Machine-learning estimates for real and hypothetical materials:

Q: What does ML-r²SCAN+U shifted to the HSE06 gap give for Mn3Pb9S6O2F16 (P21/c)?
A: The direct optical absorption coefficient α at λ = 589 nm is 0.0 per μm.

Task: estimate the ML-r²SCAN+rVV10 shifted to the HSE06 gap result for Na2Ti(OH)6 (P2_1/c, No. 14).
Answer: direct optical absorption coefficient α at λ = 589 nm 0.0 per μm

Q: What does ML-r²SCAN shifted to the HSE06 gap give for Ba2Cu2PuS5 (C2/m, No. 12)?
A: The direct optical absorption coefficient α at λ = 589 nm is 16.5 per μm.

Task: estimate the ML-r²SCAN+rVV10 shifted to the HSE06 gap result for ThNCl (R-3m).
Answer: direct optical absorption coefficient α at λ = 589 nm 0.0 per μm

Q: What does ML-r²SCAN+rVV10 shifted to the HSE06 gap give for Y(OH)2F (P2_1/m, No. 11)?
A: The direct optical absorption coefficient α at λ = 589 nm is 0.0 per μm.

Task: estimate the ML-r²SCAN+rVV10 shifted to the HSE06 gap result for CsMgInSb2 (P2_1, No. 4).
Answer: direct optical absorption coefficient α at λ = 589 nm 10.1 per μm

Q: What does ML-r²SCAN+rVV10 shifted to the HSE06 gap give for Sc2Ga2Se3S3 (C2/m)?
A: The direct optical absorption coefficient α at λ = 589 nm is 0.1 per μm.

Task: estimate the ML-r²SCAN shifted to the HSE06 gap result for MgV4O11 (Cm, No. 8).
Answer: direct optical absorption coefficient α at λ = 589 nm 0.0 per μm

Task: estimate the ML-r²SCAN shifted to the HSE06 gap + SOC result for Rb2AcYSe4 (P2_12_12_1, No. 19).
Answer: direct optical absorption coefficient α at λ = 589 nm 0.0 per μm

Task: estimate the ML-r²SCAN+U shifted to the HSE06 gap result for CdCoMoP2O10 (P-1, No. 2).
Answer: direct optical absorption coefficient α at λ = 589 nm 0.0 per μm

Task: estimate the ML-r²SCAN shifted to the HSE06 gap result for FrKNbF6 (P-31c, No. 163).
Answer: direct optical absorption coefficient α at λ = 589 nm 0.1 per μm

Task: estimate the ML-r²SCAN+rVV10 shifted to the HSE06 gap result for MnH3C7O3 (P-1, No. 2).
Answer: direct optical absorption coefficient α at λ = 589 nm 0.0 per μm

Q: What does ML-r²SCAN+rVV10 shifted to the HSE06 gap give for MnSn5Te6 (C2/m, No. 12)?
A: The direct optical absorption coefficient α at λ = 589 nm is 84.1 per μm.

Q: What does ML-r²SCAN+rVV10 shifted to the HSE06 gap give for CsRb4AuI2 (C2/m, No. 12)?
A: The direct optical absorption coefficient α at λ = 589 nm is 1.1 per μm.

Q: What does ML-r²SCAN shifted to the HSE06 gap give for Sc2VO2Se2 (C2/m, No. 12)?
A: The direct optical absorption coefficient α at λ = 589 nm is 0.4 per μm.

Task: estimate the ML-r²SCAN+U shifted to the HSE06 gap result for ZnCa2V3O11 (P-1).
Answer: direct optical absorption coefficient α at λ = 589 nm 0.5 per μm